Formula	Space group	Method	r2SCAN gap with SOC [eV]
CsLuCl<sub>4</sub>	C2/m	ML-r2SCAN+SOC	5.1
PtBrCl<sub>3</sub>	Cc	ML-r2SCAN+SOC	1.3
ZnSc<sub>4</sub>Hf(AsO<sub>4</sub>)<sub>6</sub>	Pcca	ML-r2SCAN+SOC	4.4
Na2ZnPbSn4	P1	ML-r2SCAN+SOC	0.2
Rb<sub>12</sub>Nb<sub>8</sub>Te<sub>2</sub>S<sub>55</sub>	C2/c	ML-r2SCAN+SOC	1.7
ZrSc<sub>4</sub>Ga<sub>2</sub>SO<sub>13</sub>	P222	ML-r2SCAN+SOC	3.3
Fr3HfH3Pb2O9	P1	ML-r2SCAN+SOC	1.7
potassium metaarsenate	R-3	ML-r2SCAN+SOC	4.1